Neural-network predictions for materials that may not exist (not simulated directly)

Within ML-r²SCAN+rVV10, Rb7YPt11Se2O14 in #2 is found to have an electron mass parallel to the c-axis of 4.4 m_0.
Ca5InPt6 in #71 was studied in ML-r2SCAN meta-GGA, where its dip reflectance equals 48.9 %.